# Values estimated by a neural network for possibly hypothetical materials

When Ca2LaRuO6 (Pc) is calculated with ML-r2SCAN, the hole mass is 10.4 m_0. When amorphous Si₀.₈₈Y₀.₁₂O₀.₉₇N₀.₆₄₇ is calculated with ML-r2SCAN (remark: a learned potential made the glass), the energy of formation (E_form) is -2.17 eV/atom. We ran ML-r2SCAN+rVV10 with HSE06 band edges on the trigonal PtS₂(0001)/orthorhombic In₄Se₃(010) interface and found that its valence-band edge of PtS₂ above that of In₄Se₃ is -0.75 eV. When monolayer SnSe on HfTe2 is calculated with ML-r2SCAN+rVV10, the unrelaxed W_sep is 0.33 J/m2. We ran ML-PBEsol on Ti6Sb2P (P-62m) and found that its bulk resistivity at room temperature is 90 μΩ·cm. When sodium gold sulfide (Na₃Au₅S₄) (Ccc2, orthorhombic) is calculated with ML-r2SCAN+rVV10 (remark: without LO-TO splitting), the highest phonon wavenumber at q = 0 (without LO–TO splitting) is 357 cm^-1. When aluminum gallium antimonide (AlGa₂Sb₃) (Cc, monoclinic) (for T = 300 K) is calculated with ML-r2SCAN+rVV10, the lattice thermal conductivity κ_pure of isotopically pure material is 34 W/m-K. When amorphous Si₅₃H₃₅N₁₂ (2.341 g/cm3) is calculated with ML-r2SCAN (remark: a learned potential made the glass), the DC dielectric constant is 12.3. We ran ML-r2SCAN+rVV10 on Sn₃K₄GeO₆ (R3, rhombohedral) and found that its hole mass is 0.57 m_0. When rubidium calcium zirconium fluoride (Rb₂Ca₃Zr₃F₂₄) (P1̄, triclinic) is calculated with ML-r2SCAN, the hole mass is 20.3 m_0. We ran ML-r2SCAN+rVV10 on potassium lithium copper chloride (KLiCu₂Cl₄) (I222, orthorhombic) and found that its hole mass is 1.25 m_0. We ran ML-r2SCAN on Fe11Ni5SnIr (Pbam) and found that its enthalpy of formation is -0.05 eV/atom. We ran ML-r2SCAN+rVV10 with HSE06 band edges on Pm-3m RuAl(100) on R-3c NdAlO3(01-12), fit 3 (remark: this method failed a lab check; 4f levels left out) and found that its n-type barrier height is 2.77 eV. We ran ML-r2SCAN+rVV10 on bilayer PbAs2Se4 (remark: this method failed a lab check) and found that its work of separation W_sep is 0.323 J/m2. We ran ML-HSE06 with spin–orbit coupling on the In₀.₃₁₂₅Al₀.₃₁₂₅Ga₀.₃₇₅P/In₀.₆₈₇₅Al₀.₁₂₅Ga₀.₁₈₇₅As heterojunction grown on InAs(110) (remark: this method failed a lab check) and found that its conduction-band edge of In₀.₆₈₇₅Al₀.₁₂₅Ga₀.₁₈₇₅As above that of In₀.₃₁₂₅Al₀.₃₁₂₅Ga₀.₃₇₅P is -0.34 eV. When lead tantalum oxide (PbTa₇O₁₉) (P2, monoclinic) is calculated with ML-r2SCAN, the effective mass of electrons is 3.3 m_0. We ran ML-r2SCAN on Sc₅ON₄ (Immm, orthorhombic) and found that its bulk modulus K is 210 GPa. When Mn3AlP3 (P3m1) is calculated with ML-r2SCAN+rVV10, the enthalpy of formation is -0.50 eV/atom. When amorphous (Ta₂O₅)₀.₄₁₃(HfO₂)₀.₄₁₃(Al₂O₃)₀.₁₇₅ is calculated with ML-r2SCAN (remark: a learned potential made the glass), the DC dielectric constant is 15.7. When an O atom occupying a N lattice site (ON) in TiSr₂SiN₄ (I4̄, tetragonal) is calculated with ML-DD-RSH-CAM (remark: further charges may be stable), the acceptor ionization energy (0/-) is 3.74 eV. We ran ML-r2SCAN on tantalum palladium carbide (TaPd₉C₂) (P4/mmm, tetragonal) and found that its enthalpy of formation is -0.06 eV/atom. We ran ML-RPBE on the (001) surface of La2Fe2Si2C (C2/m) and found that its *CO adsorption energy ΔE from RPBE is -1.14 eV. When C diffusion via vacancies in zirconium carbide (ZrC) (Fm3̄m, cubic) (path: the easiest) is calculated with ML-r2SCAN on a learned potential's paths, the migration energy ΔEm is 4.24 eV. We ran ML-r2SCAN+rVV10 with HSE06 band edges on monolayer PdS₂ on an Os(0001) electrode (remark: this method failed a lab check) and found that its n-type barrier height is 0.80 eV.